Properties predicted by machine learning (not calculations)

When the (0001) surface of BaCa2As2 (P-3m1) (from the bulk band edges) is calculated with ML-hybrid DFT (HSE06), the ionization energy is 3.3 eV.